Estimated by a model fitted to DFT

Calculations on one F atom in an interstitial position in the first coordination shell of the Sn_C substitutional defect in 4H-SiC [P63mc] with estimated HSE06 (remark: shallow levels aren't counted) yield a transition level above valence band (0/-1) of 1.37 eV.
With ML-HSE06, we obtain for the first-neighbour pair formed by Cd occupying one Al site and the Fe_i defect in α-Al2O3 (remark: shallow levels aren't counted) a transition level above valence band (+1/0) of 3.59 eV.